Rough figures, taken from calculations and perturbed at random

| crystal | space group | case | method | remark | result |
|---|---|---|---|---|---|
| wurtzite aluminum nitride | - | Ca-Ga pair (CaAl–GaAl) | approximate HSE | - | pair binding energy (positive if bound) for n-type limit, E_F = E_c -0.06 eV |
| antiferrodistortive strontium titanium oxide | - | Al-Mg pair (AlTi–MgTi) | approximate HSE | sensitive to the host's soft mode; the perfect host can distort, which the reference lacks | pair binding energy (positive if bound) for n-type limit, E_F = E_c -0.72 eV |
| MgO | Fm-3m | N on O's site next to Ti on Mg's site | approximate HSE | - | pair binding energy (positive if bound) for (N(O)–Ti(Mg))^2+ from N(O)^0 + Ti(Mg)^2+ -0.02 eV |
| wurtzite GaN | P63mc | Al on Ga's site next to C on N's site | approximate HSE | - | pair binding energy (positive if bound) for neutral defects -0.83 eV |
| wurtzite zinc(II) oxide | - | F-Na pair (FO–NaZn) | approximate HSE | a level of Na_Zn may be missing | pair binding energy (positive if bound) for (F(O)–Na(Zn))^0 from F(O)^1+ + Na(Zn)^1- 1.24 eV |
| rhombohedral perovskite lanthanum aluminum oxide | - | F-Si pair (FO–SiAl) | approximate HSE | - | pair binding energy (positive if bound) for neutral defects -0.19 eV |
| 4H-SiC | P63mc | B on Si's site next to Cl on C's site | approximate HSE | - | pair binding energy (positive if bound) for n-type limit, E_F = E_c 0.96 eV |
| zinc-blende InP | F-43m | P on In's site next to Se on P's site | approximate HSE | - | pair binding energy (positive if bound) for neutral defects 0.78 eV |